Formula & Symmetry & Functional & Interband ε2 (3 eV) \\
\hline
Zr2NbGe6 & C222, #21 & ML-r²SCAN & 21.8 \\
MgVZn8Co5Rh5 & Cmcm, #63 & ML-r²SCAN & 13.8 \\
Ca5V2Fe2Ni12Ag4 & Pm, #6 & ML-r²SCAN & 11.6 \\
yttrium monofluoride & P4/nmm, #129 & ML-r2SCAN+rVV10 & 3.79 \\
ZrTi14Sb & P4/mmm, #123 & ML-r²SCAN & 16.1 \\
TaMo2Ga & P4/mmm & ML-r²SCAN & 23.8 \\
Sc2CuCo3 & P4mm, #99 & ML-r²SCAN & 15.3 \\
La3Pd4Ga4 & Immm & ML-r²SCAN & 10.7 \\
Ca2CuSn2 & C2/m, #12 & ML-r²SCAN & 13.2 \\
La2Pt3GaGe4 & Pmmn, #59 & ML-r²SCAN & 13.0 \\
Rh2Pt3AlGe4 & P-4m2, #115 & ML-r²SCAN & 15.0 \\
Y3Rh2Cu2Si4 & P3 & ML-r²SCAN & 10.2 \\